Surrogate-model predictions

Compound	Symmetry	System	Theory	Result
wurtzite beryllia	P63mc	Br_{O}–H_{i} complex	estimated HSE06	binding energy (neutral defects, positive if bound) 5.08 eV
hexagonal lanthanum(III) oxide	-	Nb_{La}–Si_{O} complex	ML-HSE06	binding energy (Nb_{La}^2+ + Si_{O}^4+ -> (Nb_{La}–Si_{O})^6+, positive if bound) 0.31 eV
gallium(III) arsenide	-	Na_{Ga}–Te_{As} complex	ML-HSE06	binding energy (neutral defects, positive if bound) 1.89 eV
gallium(III) nitride	-	Ta_{Ga}–H_{i} complex	surrogate HSE06	binding energy (Fermi energy at mid-gap, positive if bound) -0.74 eV
zinc-blende SiGe	F-43m	Sn_{Ge}–Mn_{i} complex, chemically ordered alloy	ML-predicted HSE06	binding energy (Sn_{Ge}^0 + Mn_{i}^+ -> (Sn_{Ge}–Mn_{i})^+, positive if bound) 0.17 eV
β-Si3N4	P63/m	Mn on Si's site next to O on N's site	ML-estimated HSE06	binding energy (Mn_{Si}^2- + O_{N}^+ -> (Mn_{Si}–O_{N})^-, positive if bound) 2.41 eV
aluminium arsenide	-	In_{Al}–N_{i} complex	ML-predicted HSE06	binding energy (In_{Al}^0 + N_{i}^- -> (In_{Al}–N_{i})^-, positive if bound) 0.07 eV
4H-carborundum	P63mc	Ge_{C}–C_{i} complex	ML-estimated HSE06	binding energy (Ge_{C}^0 + C_{i}^2+ -> (Ge_{C}–C_{i})^2+, positive if bound) 0.95 eV